Machine-learning estimates, not calculations

Compound & Space group & Case & Method & Result \\
\hline
Mo & - & substitutional Nb on the Mo sublattice diffusing with a Mo vacancy, bcc & surrogate r2SCAN & activation energy for migration 1.5 eV \\
zinc-blende GaSb & - & interstitial Mn atom in the +2 charge state & estimated r2SCAN & kinetic barrier to long-range diffusion 0.66 eV \\
Au & Fm-3m & O_Au–V_Au complex, fcc & surrogate r2SCAN & migration barrier 0.36 eV \\
hexagonal La2O3 & - & P_O with a neighbouring V_O in charge state -1 & ML-HSE06 & migration energy 2.73 eV \\
zinc-blende GaP & - & C_P-V_P pair [+2] & ML-estimated r2SCAN & migration barrier 2.41 eV \\
Hf0.5Zr0.5O2 in hafnia's polar orthorhombic form, with Hf and Zr in alternate (001) planes & - & interstitial Fe atoms in the 0 charge state & ML-predicted r2SCAN & migration barrier 1.49 eV \\
Si2N2O & Cmc21 & vacancy-mediated carbon diffusion, orthorhombic, on N's site, paired with a vacancy of N, charge 0 & ML-predicted r2SCAN & diffusion barrier 4.58 eV \\
Al2O3 & R-3c & P migration by the vacancy mechanism, corundum, on O's site, paired with a vacancy of O, charge +1 & ML-HSE06 & migration barrier 2.8 eV \\
zircon, ZrSiO4 & - & S_O with a neighbouring V_O with charge +2 & ML-estimated HSE06 & energy barrier for diffusion (excluding formation) 2.46 eV \\
ZrO2 & P21/c & +3 state of interstitial Ni, monoclinic & ML-estimated r2SCAN & migration enthalpy 3.31 eV \\
wurtzite BeO & - & S atom at an interstitial site carrying total charge 0 & ML-estimated r2SCAN & diffusion barrier 1.51 eV \\
MgO & - & C interstitial, q = +2, rock-salt & surrogate r2SCAN & migration enthalpy 2.36 eV \\